Machine-learning estimates, not calculations

{"compound": "Im-3m Cr(110) on Cmcm NbB(010)", "method": "ML-predicted r2SCAN+rVV10", "work of separation (WoS) [J/m²]": 3.93}